Approximate values: calculated results with some random noise added.

Within approximate hybrid DFT (HSE06), the (−/2−) level relative to the valence band maximum for the complex formed by a missing silicon atom and carbon-site fluorine (v_Si–F_C) in 4H-CSi (P6_3mc) comes to 2.11 eV.
As for the complex formed by a tellurium substitutional and a germanium substitutional (Te_Si–Ge_Si) in diamond cubic Si (Fd-3m), the (2+/+) level relative to the valence band maximum with approximate hybrid DFT (HSE06) comes out at about 0.9 eV.
In approximate hybrid DFT (HSE06), the (0/−) level relative to the valence band maximum associated with the complex formed by the copper interstitial and a zinc substitutional (Cu_i–Zn_Si) in Si-I is 0.40 eV.
Density functional theory with approximate hybrid DFT (HSE06) puts the (3+/2+) level relative to the valence band maximum for Be on Ga's site next to N on O's site in β-Ga2O3 (C2/m) (remark: Be_Ga–N_O(+2) has rearranged away from the named sites; the host may rearrange around Be_Ga–N_O(+2); the host may rearrange around Be_Ga–N_O(+3)) at 1.51 eV.
With approximate PBE0, the (3+/2+) level relative to the valence band maximum for a zirconium–oxygen divacancy (v_Zr–v_O) in zircon-type O4SiZr (remark: the host may rearrange around v_O–v_Zr(+3); v_O–v_Zr(+3) may not be converged; the host may rearrange around v_O–v_Zr(+2); v_O–v_Zr(+2) may not be converged) is about 0.85 eV.
